These calculated values have been blurred a little, so none is exact.

With the approximate HSE06 functional, the binding energy (positive if they attract) (Fermi level at mid-gap) for Zr on Hf's site next to interstitial Cu in monoclinic HfO2 (P21/c) works out to 0.22 eV.
For reference, the approximate PBE0 binding energy (positive if they attract) (Cl_O(+1) + Ga_Al(+1) → Cl_O–Ga_Al(+2)) for a complex of Cl substituting for O and Ga substituting for Al in sapphire (Al2O3) is about 0.1 eV.
Result for Mg on Hf's site next to interstitial Cu in monoclinic HfO2 (P21/c), approximate PBE0 level, binding energy (positive if they attract) (Mg_Hf(0) + Cu_i(+2) → Mg_Hf–Cu_i(+2)): about 0.6 eV.
With exchange and correlation described by approximate r2SCAN, the binding energy (positive if they attract) (Al_Hf(-1) + Ta_Hf(-1) → Al_Hf–Ta_Hf(-2)) for a complex of Al substituting for Hf and Ta substituting for Hf in monoclinic HfO2 (P2_1/c) is 0.2 eV.
In approximate HSE06, the binding energy (positive if they attract) (W_Hf(-1) + O_i(-2) → W_Hf–O_i(-3)) associated with W on Hf's site next to interstitial O in monoclinic HfO2 (P21/c) (remark: the host may rearrange around W_Hf–O_i(-3)) is 0.16 eV.
Approximate PBE0 binding energy (positive if they attract) (W_Hf(-3) + O_i(-2) → W_Hf–O_i(-5)) for a complex of W substituting for Hf and a native O interstitial in ZrHfO4 (Pc, an ordered alloy) (remark: W_Hf–O_i(-5) may not be converged; some electrons of W_Hf–O_i(-5) may be the host's own; some electrons of W_Hf(-3) may be the host's own): about -0.2 eV.
In the case of a complex of Ba substituting for Hf and W substituting for Hf in monoclinic HfO2, the binding energy (positive if they attract) (Ba_Hf(-2) + W_Hf(+2) → Ba_Hf–W_Hf(0)) from approximate HSE06 is about 1.54 eV.
The binding energy (positive if they attract) (Cl_O(+1) + Ta_Zr(0) → Cl_O–Ta_Zr(+1)) obtained with approximate HSE06 for Cl on O's site next to Ta on Zr's site in monoclinic ZrO2 (P21/c) is about 0.9 eV.
Applied to a complex of a vacant Mg site and a H interstitial in MgO, approximate PBE0 gives the binding energy (positive if they attract) (v_Mg(-2) + H_i(+1) → v_Mg–H_i(-1)) as about 3.0 eV.
The binding energy (positive if they attract) (Y_Hf(-1) + Y_Hf(0) → Y_Hf–Y_Hf(-1)) obtained with approximate HSE06 for a complex of Y substituting for Hf and Y substituting for Hf in m-HfO2 is about 0.5 eV.
Based on approximate HSE06, the binding energy (positive if they attract) (Fermi level at the conduction band's bottom) for a complex of Mg substituting for In and a H interstitial in InP is estimated at about 0.78 eV.
For a complex of Sb substituting for Si and a vacant Si site in zinc blende SiGe (an ordered alloy) (remark: Sb_Si–v_Si(+1) can rearrange into a lower defect; Sb_Si–v_Si can rearrange into a lower defect), the binding energy (positive if they attract) (Sb_Si(+1) + v_Si(0) → Sb_Si–v_Si(+1)) at the approximate HSE06 level of theory is about 0.14 eV.
What does approximate r2SCAN give for the binding energy (positive if they attract) (F_O(0) + v_O(0) → F_O–v_O(0)) of a complex of F substituting for O and a vacant O site in low quartz (SiO2) (remark: the host may rearrange around F_O(0))? 0.69 eV.
